Machine-learning estimates for known or invented materials:

Calculations on HfGe₂ (hafnium digermanide) in No. 227 with ML-r²SCAN yield an imaginary part of the interband dielectric function at 1.25 eV of 32.
Calculations on CaY2In9 in P4/mmm with ML-r²SCAN yield an imaginary part of the interband dielectric function at 1.25 eV of 46.
Calculations on Nb₅MoGeSb in No. 25 with ML-r²SCAN yield an imaginary part of the interband dielectric function at 1.25 eV of 42.
With ML-r²SCAN, we obtain for La32N31Te in Pm-3m an imaginary part of the interband dielectric function at 1.25 eV of 1.5.
Calculations on CaY3Pt2 in Pmc21 with ML-r²SCAN yield an imaginary part of the interband dielectric function at 1.25 eV of 21.
With ML-r²SCAN, we obtain for BaY₄Au₄ in No. 71 an imaginary part of the interband dielectric function at 1.25 eV of 23.
With ML-r²SCAN, we obtain for CrNi₂Au in No. 123 an imaginary part of the interband dielectric function at 1.25 eV of 42.
Calculations on Mn₂V₆Cu₁₀Au₂₁ in No. 160 with ML-r²SCAN yield an imaginary part of the interband dielectric function at 1.25 eV of 33.
Calculations on La₇ZrSn₄As in No. 183 with ML-r²SCAN yield an imaginary part of the interband dielectric function at 1.25 eV of 21.
Calculations on Hf₅In₄Ge in No. 123 with ML-r²SCAN yield an imaginary part of the interband dielectric function at 1.25 eV of 20.
With ML-r²SCAN, we obtain for Y₃Ge₂ in No. 96 an imaginary part of the interband dielectric function at 1.25 eV of 18.
Calculations on Ca₂Ir₃CuSn₄ in No. 115 with ML-r²SCAN yield an imaginary part of the interband dielectric function at 1.25 eV of 27.